| Compound | Symmetry | Method | Highest plasma frequency [eV] |
|---|---|---|---|
| Ti2NbP | Cmcm | ML-r2SCAN | 3.15 |
| Ba4Cd | I4/mmm | ML-r2SCAN | 2.40 |